Machine-learning estimates, not calculations

rhombohedral LAO, antisite Al on the O sublattice adjacent to In replacing Al / surrogate HSE06 (remark: shallow levels aren't counted) / charge-state transition level (0/-) referenced to the VBM 3.59 eV
2H-WS2 (P63/mmc), Ge on W's site next to Re on W's site / ML-predicted HSE06 (remark: shallow levels aren't counted) / charge-state transition level (0/-) referenced to the VBM 0.19 eV